crystal  space group  system  theory  remark  result
rhombohedral CoRhS$_{3}$  R-3  -  ML-r2SCAN meta-GGA  -  effective mass of holes 1.3 m0
tetragonal Sn$_{2}$Ge$_{4}$Cl$_{5}$F$_{7}$  I4/mcm  -  ML-r²SCAN+rVV10  without LO-TO splitting  highest phonon wavenumber at q = 0 (without LO–TO splitting) 494 cm⁻¹
tetragonal Ti$_{3}$Rh$_{4}$Cu  P4/mmm  Cu–Rh exchange defect, charge: 0  ML-r2SCAN meta-GGA  -  formation energy of a pair of neighbouring anti-site defects 0.0 eV
monoclinic ZnTiGeO$_{5}$  Cc  (11-1)-oriented surface  ML-r2SCAN meta-GGA  -  surface energy σ 1.1 J/m2
tetragonal Zr$_{5}$AgGe$_{3}$H$_{6}$  P-4m2  -  ML-r²SCAN, quasi-harmonic to first order  -  r2SCAN-calculated average linear thermal expansivity at room temperature 10 ppm/°C
monoclinic Ta$_{19}$Ge$_{5}$  P2/m  (023)-oriented surface  ML-r2SCAN meta-GGA  -  work function φ 4.0 eV
triclinic K$_{4}$ZnPb$_{3}$SeF$_{16}$  P-1  -  ML-HSE06 hybrid DFT  -  electronic part of the relative permittivity (ε$_{el}$) 2.4
melt-quenched amorphous 31.9La$_{2}$O$_{3}$–32.6HfO$_{2}$–25.5TiO$_{2}$–9.9K$_{2}$O (mol%)  -  -  ML-r2SCAN meta-GGA  a learned potential made the glass  low-frequency dielectric constant 20
triclinic Sr$_{3}$Ti$_{5}$O$_{12}$  P1  (02-1)-oriented surface  ML-r2SCAN meta-GGA  -  surface energy σ 1.1 J/m2
melt-quenched amorphous 68.1Ga$_{2}$O$_{3}$–31.9SnO$_{2}$ (mol%)  -  -  ML-r²SCAN with HSE06's shift  a learned potential made the glass; this method failed a lab check  estimated band gap energy by the Tauc method 2.9 eV
Na$_{2}$O(111)/SrCaSi(100) heterojunction, lattice match 2  -  -  ML-r²SCAN+rVV10 with HSE06 band edges  -  valence band step from SrCaSi to Na$_{2}$O -2.9 eV
Hf$_{2}$Pd/GaN(10-10) contact  -  -  ML-r²SCAN with HSE06 band edges  this method failed a lab check  electron injection barrier 0.6 eV
P-3m1 CaZn2P2(10-11) on P63/mmc WSe2(0001)  -  -  ML-r²SCAN+rVV10  this method failed a lab check  interfacial work of separation 0.4 J/m2
Li2Ga7  R3m  at 300 K  ML-r2SCAN meta-GGA  -  k$_{L}$ (no isotope scattering) 1.4 W/(m·K)
melt-quenched amorphous Al$_{0.86}$Ti$_{0.14}$O$_{0.785}$N$_{0.523}$  -  -  ML-r²SCAN+rVV10  a learned potential made the glass  formation energy E$_{f}$ -2.4 eV per atom
monoclinic Ba$_{4}$Li$_{6}$Sn$_{5}$Se$_{4}$S$_{10}$  P2$_{1}$  neutral S vacancy defect, S-rich  ML-r2SCAN meta-GGA  -  E$_{f}$ 1.8 eV
melt-quenched amorphous Si$_{0.76}$Ti$_{0.24}$O$_{0.979}$N$_{0.68}$  -  -  ML-r²SCAN with HSE06's shift  a learned potential made the glass; this method failed a lab check  estimated band gap energy by the Tauc method 3.5 eV
Na(100) grown on VB(001)  -  -  ML-r²SCAN+rVV10  this method failed a lab check  interfacial work of separation 1.3 J/m2
triclinic Ba$_{3}$Hf$_{2}$Zn$_{3}$O$_{10}$  P-1  (112)-oriented surface, from the bulk band edges  ML-r2SCAN meta-GGA  -  VBM depth below vacuum 5.1 eV
MoSi3 on amorphous Al2O3 with 7 O/nm² between them  -  -  ML-r2SCAN meta-GGA  a learned potential made the glass  work of separation W$_{sep}$ without relaxation 2.0 J/m2
tetragonal Ba$_{3}$Al$_{2}$CuSi$_{3}$  P4mm  -  ML-DFT-LDA  -  K$_{0}$ 49 GPa
In0.25Ga0.75As0.625Sb0.375/Zn0.3125Mg0.6875Se on InP(001)  -  -  ML-HSE06 with spin–orbit coupling  this method failed a lab check  conduction band step from In$_{0.25}$Ga$_{0.75}$As$_{0.625}$Sb$_{0.375}$ to Zn$_{0.3125}$Mg$_{0.6875}$Se 0.6 eV
Pt(001) on top of litharge-type SnO(001)  -  -  ML-r²SCAN+rVV10  this method failed a lab check  interfacial work of separation 2.6 J/m2
monoclinic CaZrHf$_{2}$O$_{7}$  C2  Li replacing Ca, in the growth that favours it most  ML-r²SCAN with HSE06 band edges  further charges may be stable  ΔH$_{f}$ (E$_{F}$ = E$_{VBM}$ + E$_{g}$/2) 0.0 eV
AgNbO3/CaZrO3 on SrTiO3(001)  -  -  an ML model of a dielectric-dependent hybrid with spin–orbit coupling  this method failed a lab check  valence band step from CaZrO$_{3}$ to AgNbO$_{3}$ 1.3 eV
AcBi3O2  P-3m1  Bi migration by the vacancy mechanism, path: the easiest  ML-r²SCAN+rVV10 on a learned potential's paths  -  E$_{mig}$ 0.6 eV
Au(001) on top of rock salt-type KBr(001)  -  -  ML-r²SCAN+rVV10  this method failed a lab check  interfacial work of separation 0.4 J/m2
rhombohedral Eu$_{3}$SbO$_{6}$  R-3  -  ML-r2SCAN meta-GGA  -  ΔE$_{f}$ -2.8 eV per atom
Co(0001) on top of molybdenum disilicide-type MoSi$_{2}$(110)  -  -  ML-r²SCAN+rVV10  this method failed a lab check  interfacial work of separation 4.3 J/m2
tetragonal Li$_{4}$Ho$_{5}$Ni$_{4}$Ge$_{6}$  P4/mbm  (201)-oriented surface  ML-r2SCAN meta-GGA  -  surface energy σ 1.3 J/m2
melt-quenched amorphous 51.9Ta$_{2}$O$_{5}$–36.8Nb$_{2}$O$_{5}$–11.3SiO$_{2}$ (mol%)  -  -  ML-r²SCAN+rVV10  a learned potential made the glass  formation energy E$_{f}$ -2.9 eV per atom
Nb$_{3}$Pb in contact with a-Al$_{2}$O$_{3}$, interfacial oxygen 4.5 nm⁻²  -  -  ML-r2SCAN meta-GGA  a learned potential made the glass  work of separation W$_{sep}$ without relaxation 2.0 J/m2